Estimates for ideal, clean interfaces

film of Nb3Se4(10-10) on Li2CeP2(0001) by estimated r²SCAN+rVV10 (remark: this method failed a lab check: work of separation) => W_sep 1.04 J m-2
film of MgB2(10-11) on monoclinic Ga2O3(100) by estimated r²SCAN+rVV10 (remark: this method failed a lab check: work of separation) => W_sep 1.1 J m-2
La(001) on La-ended La2SiO5(010) (X1 oxyorthosilicate structure) by estimated r²SCAN+rVV10 (remark: this method failed a lab check: a work of adhesion's change between two substrates) => W_sep 1.31 J m-2
film of MoGe2(001) on CuAl(11-2) by estimated r²SCAN+rVV10 => W_sep 3.26 J m-2
Sc(0001)/TiO2(001) (brookite structure) stack by estimated r²SCAN+rVV10 (remark: this method failed a lab check: a work of adhesion's change between two substrates) => W_sep 2.88 J m-2
R-3m Bi4Se3(0001) on Fm-3m Rh(110) by estimated r²SCAN+rVV10 => W_sep 2.23 J m-2
Pt(111)/Sn-terminated Zr2SnC(0001) (211 MAX structure) stack by estimated r²SCAN+rVV10 (remark: this method has passed no lab check, and failed one on pairs that react) => W_sep 3.71 J m-2
F-43m ZnTe(110) on R-3m B(10-11) by estimated r²SCAN+rVV10 => W_sep 1.66 J m-2
Pm-3m CsCl(110) on I4/mmm Na2HgO2(110) by estimated r²SCAN+rVV10 => W_sep 0.31 J m-2
film of ZrPtGe(001) on Si(111) by estimated r²SCAN+rVV10 (remark: this method failed a lab check: work of separation) => W_sep 3.27 J m-2
Pm-3m MgAg(110) on Cmcm Fe3Al2Si4(010) by estimated r²SCAN+rVV10 => W_sep 2.07 J m-2
film of tetragonal GeO2(110) on CsBr(110) by estimated r²SCAN+rVV10 => W_sep 0.58 J m-2
Cmcm HfGe2(010) on F-43m TaRuSb(110) by estimated r²SCAN+rVV10 (remark: this method failed a lab check: work of separation) => W_sep 2.73 J m-2
P63mc BeO(11-20) on Fm-3m Xe(110) by estimated r²SCAN+rVV10 => W_sep 0.13 J m-2
film of LaCuO2(01-12) on Si(100) by estimated r²SCAN+rVV10 => W_sep 1.91 J m-2
film of Be(0001) on CdGeAs2(101) by estimated r²SCAN+rVV10 (remark: this method failed a lab check: work of separation) => W_sep 0.88 J m-2
film of NdMg2(100) on CsF(100) by estimated r²SCAN+rVV10 (remark: this method failed a lab check: work of separation) => W_sep 0.73 J m-2
film of TiSb2(112) on CrB4(001) by estimated r²SCAN+rVV10 => W_sep 2.58 J m-2
film of WSi2(101) on NaYS2(0001) by estimated r²SCAN+rVV10 (remark: this method failed a lab check: work of separation) => W_sep 0.44 J m-2
P63/mmc ScTe(10-10) on P63/mmc Sr(10-10) by estimated r²SCAN+rVV10 => W_sep 0.83 J m-2
film of PtIn2(111) on VRh3(111) by estimated r²SCAN+rVV10 => W_sep 2.86 J m-2
P-3m1 La2O2S(0001) on P-3m1 SrZn2As2(0001) by estimated r²SCAN+rVV10 => W_sep 1.7 J m-2
film of TiSi2(021) (Cmcm) on NaMgF3(001) by estimated r²SCAN+rVV10 (remark: this method failed a lab check: work of separation) => W_sep 0.39 J m-2
film of Nb3Sn(100) on Ta(110) by estimated r²SCAN+rVV10 => W_sep 4.17 J m-2